{"formula": "Lu₇Ga₈Ge₂(100) slab", "sg": "#8", "xc": "ML-r2SCAN", "specific surface energy [J/m²]": 1.16}
{"formula": "Ta3Fe13", "sg": "Amm2", "case": "(010) surface", "xc": "ML-r2SCAN", "specific surface energy [J/m²]": 2.68}
{"formula": "Sr₂UTa₂C₈(105) slab", "sg": "#71", "xc": "ML-r2SCAN+rVV10", "specific surface energy [J/m²]": 1.35}
{"formula": "Li₃Zn₂Be₈B₃O₁₆(110) slab", "sg": "#81", "xc": "ML-r2SCAN", "specific surface energy [J/m²]": 1.28}
{"formula": "Ba₂Cu₃O₆(131) slab", "sg": "#69", "xc": "ML-PBEsol", "specific surface energy [J/m²]": 0.56}
{"formula": "ScTi2Si5Ir3Pt5", "sg": "Cmc21", "case": "(132) surface", "xc": "ML-r2SCAN", "specific surface energy [J/m²]": 1.85}
{"formula": "Y₂Be₂ZrO₇(314̄) slab", "sg": "#15", "xc": "ML-r2SCAN", "specific surface energy [J/m²]": 1.22}
{"formula": "ZnIn₂Si₂(0001) slab", "sg": "#164", "xc": "ML-r2SCAN", "specific surface energy [J/m²]": 0.43}
{"formula": "Sr₇W₄O₁₉(100) slab", "sg": "#12", "xc": "ML-r2SCAN+U", "specific surface energy [J/m²]": 0.78}
{"formula": "ZrNbGa₂Ge₂Au(110) slab", "sg": "#119", "xc": "ML-r2SCAN", "specific surface energy [J/m²]": 1.31}
{"formula": "Al₂F₇(011̄8) slab", "sg": "#160", "xc": "ML-r2SCAN", "specific surface energy [J/m²]": 0.85}
{"formula": "Fe₂IrGe(331) slab", "sg": "#216", "xc": "ML-r2SCAN+rVV10", "specific surface energy [J/m²]": 2.09}